{"formula": "orthorhombic LuCa3N3", "sg": "Cmcm", "xc": "ML-r2SCAN", "maximum phonon gap width Δω_max [cm-1]": 0}